Surrogate-model predictions

| Compound | Method | Remark | Interfacial work of separation [J/m2] |
|---|---|---|---|
| Im-3m K(100) on Pnma YScO3(100) | ML-estimated r²SCAN+rVV10 | this method failed a lab check: work of separation | 0.54 |
| MnPt(101) (P4/mmm)/TaSi₂(0001) (P6₄22) | ML-estimated r²SCAN+rVV10 | - | 3.93 |
| LaCuO₃(11-20) (R-3c)/Te(10-10) (P3₁21) | ML-estimated r²SCAN+rVV10 | this method failed a lab check: work of separation | 0.56 |
| ScNi₂(100) (Fd-3m)/V₃Si(100) (Pm-3n) | ML-estimated r²SCAN+rVV10 | - | 4.81 |
| NbAu₂(10-11) (P6/mmm)/Co₂Al₉(101) (P2₁/c) | ML-estimated r²SCAN+rVV10 | - | 3.22 |
| TaMoN(001) (P4/nmm)/Ba₂CaWO₆(001) (I4/m) | ML-estimated r²SCAN+rVV10 | this method failed a lab check: work of separation | 1.97 |
| ZrAl₃(001) (I4/mmm)/Ag₂ZnSnS₄(001) (I-42m) | ML-estimated r²SCAN+rVV10 | this method failed a lab check: work of separation | 1.51 |
| LaZn(110) (Pm-3m)/Hf₂Ge(112) (I4/mcm) | ML-estimated r²SCAN+rVV10 | - | 2.64 |
| Fm-3m Al(100) on Pnnm CuSe2(010) | ML-estimated r²SCAN+rVV10 | - | 1.43 |
| NbAs(001) (I4₁md)/Co₂Si(100) (Pnma) | ML-estimated r²SCAN+rVV10 | - | 5.22 |
| La(0001) (P6₃/mmc)/ZrMo₂(100) (Fd-3m) | ML-estimated r²SCAN+rVV10 | - | 3.05 |
| Pa(101) (I4/mmm)/Nb₃Si₂(100) (P4/mbm) | ML-estimated r²SCAN+rVV10 | - | 4 |
| NiTe₂(0001) (P-3m1)/Ti₂N(111) (P4₂/mnm) | ML-estimated r²SCAN+rVV10 | - | 2.52 |
| Ta(110) (Im-3m)/MgB₂(0001) (P6/mmm) | ML-estimated r²SCAN+rVV10 | - | 7.44 |
| ThNi₂(10-11) (P6/mmm)/Sc₅Ge₃(0001) (P6₃/mcm) | ML-estimated r²SCAN+rVV10 | - | 2.37 |
| Cu₃NbSe₄(110) (P-43m)/LaAlO₃(10-14) (R-3c) | ML-estimated r²SCAN+rVV10 | - | 0.9 |